Surrogate-model predictions for materials that may not exist (not simulated directly)

CuGe$_{2}$SiSb$_{4}$ [Fmm2] by ML-r2SCAN -> least unscreened plasma energy over polarisations 1.63 eV
La$_{2}$OS$_{2}$ [P2$_{1}$/c] by ML-r2SCAN shifted to the HSE06 gap -> direct absorption at 589 nm 0.0 per μm
SiB$_{3}$ [Imma], phosphorus-on-silicon substitution by ML-HSE06 (remark: further charges may be stable) -> transition level below conduction band (+1/0) 0.31 eV
K$_{3}$AuSn$_{4}$ [Pmmn] by ML-HSE06 -> estimated least direct gap with spin-orbit coupling 0.89 eV
Co$_{7}$Sb$_{2}$O$_{12}$ [C2/c], neutral vacancy on the oxygen sublattice by ML-r2SCAN -> change of the net moment by a vacancy 0.005 μB
HfSiSe$_{3}$S [P$\bar{6}$2c] by ML-HSE06 -> estimated least direct gap 1.68 eV
NiAcGdO₆ [P3̄1c] by ML-r2SCAN -> electron density of states mass 7.1 m_e
Mo (110) on a FePt (001) substrate by ML-r2SCAN+rVV10 -> shortest distance across 2.60 Å
ordered Sr$_{0.5}$Ca$_{0.5}$Bi$_{3}$ [P4/mmm] by ML-r2SCAN+rVV10 (remark: probably metallic, and in good metals electrons carry most of the heat) -> minimum lattice thermal conductivity 0.272 W/(m K)
TeS$_{2}$ [P$\bar{3}$m1] by ML-r2SCAN+rVV10 -> cohesive energy with spin-orbit coupling 2.72 eV/atom
Sr$_{2}$AuGaP [P2$_{1}$/m] by ML-r2SCAN+rVV10 -> rms Fermi velocity 4.67 ×10⁵ m/s
CaZnO2 [P63/mmc] by ML-r2SCAN+U -> hole polaron binding 250 meV